Wherever a method is named below, the value is a machine-learned estimate of what it would give, not a calculation or measurement. Some random noise has been added.

ML-r2SCAN segregation energy (final minus initial energy as the dopant leaves the semiconductor interior for the best interface site) for Sc5Si3 on Si(111) with the Ta_i defect at the interface (remark: an idealized interface): -2.6 eV.
Note that the ML-r2SCAN bulk-to-interface segregation energy for an interstitial Ag atom at the interface of SiGe(110) with an overlayer of ZrGe2 (remark: an idealized interface) is about -2.2 eV.
Density functional theory with ML-r2SCAN puts the segregation energy for one Hf atom in an interstitial position at an interface site in the ZrSi2 (C49)/SiGe(110) stack (remark: an idealized interface) at -3.1 eV.
If you need the segregation energy per atom (most stable interface position minus a position inside the semiconductor) for an extra Hf atom between lattice sites at the Si(110) face beneath a layer of Hf2Au (remark: an idealized interface), ML-r2SCAN gives about -2.68 eV.
The value we adopt for the ML-r2SCAN best-site segregation energy of an extra Au atom between lattice sites in the interfacial region of RhSi/Ge(110) (remark: an idealized interface) is about -2.03 eV.
